Machine-learning estimates, not calculations

Compound & Functional & Remark & Result \\
\hline
Fm-3m CoSi2(111) on Cmcm SrSn(010) & surrogate r²SCAN+rVV10 & - & ideal work of separation (W_sep) 1.43 J/m² \\
CrB-structured NbB(111)–Sr(111) interface & surrogate r²SCAN+rVV10 & this method has passed no lab check, and failed one on pairs that react & separation work 2 J/m² \\
film of Mo5Si3(110) on CdO(100) & surrogate r²SCAN+rVV10 & this method failed a lab check: work of separation & ideal work of separation (W_sep) 2.41 J/m² \\
film of HfSi2(001) on K2S3(010) & surrogate r²SCAN+rVV10 & this method failed a lab check: work of separation & ideal work of separation (W_sep) 1.57 J/m² \\
film of TiSi2(021) [Cmcm] on YOF(01-12) & surrogate r²SCAN+rVV10 & this method failed a lab check: work of separation & ideal work of separation (W_sep) 0.82 J/m² \\
film of NbP(103) on Nb2AlC(10-10) & surrogate r²SCAN+rVV10 & - & ideal work of separation (W_sep) 2.24 J/m² \\
Pm-3n V3Si(111) on Im-3m Na(111) & surrogate r²SCAN+rVV10 & - & ideal work of separation (W_sep) 1.25 J/m² \\
film of TaAs2(10-1) on CsS(010) & surrogate r²SCAN+rVV10 & this method failed a lab check: work of separation & ideal work of separation (W_sep) 0.54 J/m² \\